Machine-learning estimates, not calculations

formula	system	functional	remark	ε(-1/-2) above the valence band maximum [eV]
θ-Al2O3	nearest-neighbour pair of Ag substituting for Al and the Ga_Al substitutional defect	ML-HSE06	shallow levels aren't counted	2.34